Rough figures, taken from calculations and perturbed at random.

With approximate r2SCAN+rVV10, the work of separation (WoS) for C2/c GdNbO4(110)/P-4m2 HgCdTe2(100) [zincblende (110)] is 0.66 J/m^2.
Modelling Cmc21 Y3GaO6(110)/I4/mmm Bi2O2Te(112) with approximate r2SCAN+rVV10, one finds that the work of separation (WoS) is 0.77 J/m^2.
Approximate r2SCAN+rVV10 puts the work of separation (WoS) for I41/amd Sn(100)/P-3m1 Cs2PtC2(10-10) (remark: this method failed a lab check: work of separation) at about 0.71 J/m^2.
The entry for Cu(001) on a B-terminated Ta2B(001) substrate records the approximate r2SCAN+rVV10 interfacial cleavage energy as about 4.1 J/m^2.
The work of separation (WoS) obtained with approximate r2SCAN+rVV10 for Cmcm ZrSi2(010) on Fm-3m NaCl(100) (remark: this method failed a lab check: work of separation) is 0.28 J/m^2.
This section concerns Ir(111) on MgB2(10−11) (aluminium diboride structure) (remark: this method failed its lab check), whose interfacial cleavage energy in approximate r2SCAN+rVV10 is about 3.77 J/m^2.
The approximate r2SCAN+rVV10 prediction for the work of separation (WoS) of P63/mmc InSe(0001)/P-3m1 CaI2(0001) is about 0.17 J/m^2.
The value we adopt for the approximate r2SCAN+rVV10 work of separation (WoS) of R-3m CuGaO2(01-12)/Pnma LaYO3(100) is 1.81 J/m^2.
